A fitted model's guesses for known or invented materials (not first-principles results).

[ML-r2SCAN+rVV10 with HSE06 band edges] BaMgBiF [P4/nmm], Mg vacancy, in the growth that favours it most (remark: further charges may be stable): defect formation energy E^f for a mid-gap Fermi level = 0.98 eV
[ML-r2SCAN with HSE06 band edges] MgWO4 [P2/c], Ni on Mg's site, in the growth that favours it most (remark: further charges may be stable): defect formation energy E^f for a mid-gap Fermi level = -0.04 eV
[ML-r2SCAN+rVV10 with HSE06 band edges] V2O3(SeO3)2 [P21/c], Mo on V's site, in the growth that favours it most (remark: further charges may be stable): defect formation energy E^f for a mid-gap Fermi level = -0.73 eV
[ML-r2SCAN+rVV10 with HSE06 band edges] rhombohedral KNdS2 [R-3m, no. 166], O-on-Nd substitution (ONd), growth conditions giving the lowest defect formation energy (remark: further charges may be stable): defect formation energy E^f for a mid-gap Fermi level = 3.21 eV
[ML-r2SCAN with HSE06 band edges] orthorhombic ordered Ba0.75Sr0.25O [Cmmm, no. 65], C-on-O substitution (CO), growth conditions giving the lowest defect formation energy (remark: further charges may be stable): defect formation energy E^f for a mid-gap Fermi level = 2.40 eV
[ML-r2SCAN with HSE06 band edges] trigonal Na14Cd2O9 [P-3, no. 147], antisite Na on the Cd sublattice (NaCd), growth conditions giving the lowest defect formation energy (remark: further charges may be stable): defect formation energy E^f for a mid-gap Fermi level = 0.53 eV
[ML-r2SCAN with HSE06 band edges] tetragonal BaLa2Sc2O7 [P42/mnm, no. 136], Zr-on-La substitution (ZrLa), growth conditions giving the lowest defect formation energy (remark: further charges may be stable): defect formation energy E^f for a mid-gap Fermi level = -0.20 eV
[an ML model of the study of a defect (r2SCAN, against HSE06's band edges, with one trapped carrier's self-interaction removed)] orthorhombic ordered Ga0.2Al0.8N [Cmc21, no. 36], Cu in an interstitial position (Cu(i)) (remark: further charges may be stable): mid-gap defect formation energy in the most favourable chemical-potential limit = 4.58 eV